| Formula | Method | Remark | E_c − E_F at the interface [eV] |
|---|---|---|---|
| CuZn(110)/Bi₂Se₃ monolayer contact | ML-r2SCAN+rVV10 with HSE06 band edges | this method failed a lab check | -0.81 |
| Nb(100)/antimonene monolayer contact | ML-r2SCAN+rVV10 with HSE06 band edges | this method failed a lab check | 1.17 |
| HfN(100)/ZrSe₂ monolayer contact | ML-r2SCAN+rVV10 with HSE06 band edges | this method failed a lab check | 0.21 |
| Co(0001)/h-BN monolayer contact | ML-r2SCAN+rVV10 with HSE06 band edges | this method failed a lab check | 2.12 |
| RuAl(110)/PbI₂ monolayer contact | ML-r2SCAN+rVV10 with HSE06 band edges | this method failed a lab check | 0.72 |
| monolayer ZrNCl on Pt(111) | ML-r2SCAN+rVV10 with HSE06 band edges | this method failed a lab check | 0.64 |
| NiSi₂(111)/TiS₃ monolayer contact | ML-r2SCAN+rVV10 with HSE06 band edges | this method failed a lab check | 0.21 |
| Sb(011̄2)/MoS₂ monolayer contact | ML-r2SCAN+rVV10 with HSE06 band edges | this method failed a lab check | 0.33 |
| Ni(100)/WS₂ monolayer contact | ML-r2SCAN+rVV10 with HSE06 band edges | this method failed a lab check | 0.86 |
| Mg(101̄0)/WS₂ monolayer contact | ML-r2SCAN+rVV10 with HSE06 band edges | this method failed a lab check | 0.39 |
| VN(100)/SnS₂ monolayer contact | ML-r2SCAN+rVV10 with HSE06 band edges | this method failed a lab check | 0.14 |
| HfTe₂/arsenene monolayer contact | ML-r2SCAN+rVV10 with HSE06 band edges | this method failed a lab check | 1.27 |
| Au(100)/MoSSe monolayer (S side down) contact | ML-r2SCAN+rVV10 with HSE06 band edges | this method failed a lab check | 0.51 |
| IrTe₂/GeSe monolayer contact | ML-r2SCAN+rVV10 with HSE06 band edges | this method failed a lab check | 1.53 |
| monolayer WS2 on PdBi2 | ML-r2SCAN+rVV10 with HSE06 band edges | this method failed a lab check | 0.34 |
| Ta(111)/SnSe monolayer contact | ML-r2SCAN+rVV10 with HSE06 band edges | this method failed a lab check | 0.79 |